Approximate values: calculated results with some random noise added.

Next is interstitial sodium diffusion in orthorhombic YF3 (+1 charge state), where approximate r2SCAN puts the migration barrier (along [0 1 0]) at 1.16 eV.
Entry for interstitial zirconium diffusion in zinc blende GaAs (+1 charge state, unpaired electrons: 3) (remark: If the spin changes on the way, to 1 unpaired electrons, the barrier in r2SCAN could be as low as 1.26 eV): approximate HSE06 migration barrier (in all three dimensions) = 1.9 eV.
The approximate r2SCAN prediction for the migration barrier (in all three dimensions) of interstitial tin diffusion in bixbyite Sc2O3 (neutral) is 2.23 eV.
If you need the migration barrier (in all three dimensions) for Ni migration by the vacancy mechanism in CaF2 (Fm-3m, fluorite-type, on Ca's site, paired with a vacancy of Ca, charge -2, unpaired electrons: 2), approximate HSE06 gives about 1.2 eV.
Note that the approximate r2SCAN migration barrier (within the (0 0 1) plane) for Ar migration by the interstitial mechanism in La2O3 (P-3m1, hexagonal, charge 0) is about 0.7 eV.
The approximate HSE06 number for the migration barrier (along [0 0 1]) of La migration by the interstitial mechanism in Si2N2O (Cmc21, orthorhombic, charge +3) is 1.2 eV.
